# Neural-network predictions

At the ML-r²SCAN+rVV10 level, orthorhombic Ba2Si2Te5 (space group Pna2_1) shows a m*_DOS,h of 2.67 mₑ.